Estimates from a network trained on simulations for materials that may not exist

Al(110)–1L PdSe2 interface / ML-r2SCAN+rVV10 with HSE06 band edges (remark: this method failed a lab check) / electron barrier 0.9 eV
Ta2Se–1L MoSSe (Se side down) interface / ML-r2SCAN+rVV10 with HSE06 band edges (remark: this method failed a lab check) / electron barrier 0.4 eV
Tl(10-10)–1L BiOBr interface / ML-r2SCAN+rVV10 with HSE06 band edges (remark: this method failed a lab check) / electron barrier -0.5 eV
monolayer WSSe (Se side down) on Ti3C2Cl2 / ML-r2SCAN+rVV10 with HSE06 band edges (remark: this method failed a lab check) / electron barrier 1.3 eV
TiN(110)–1L SnS interface / ML-r2SCAN+rVV10 with HSE06 band edges (remark: this method failed a lab check) / electron barrier 1.1 eV
Ta(110)–1L arsenene interface / ML-r2SCAN+rVV10 with HSE06 band edges (remark: this method failed a lab check) / electron barrier 1.0 eV
NiAl(110)–1L antimonene interface / ML-r2SCAN+rVV10 with HSE06 band edges (remark: this method failed a lab check) / electron barrier 0.7 eV
Co(10-10)–1L PtSe2 interface / ML-r2SCAN+rVV10 with HSE06 band edges (remark: this method failed a lab check) / electron barrier 1.1 eV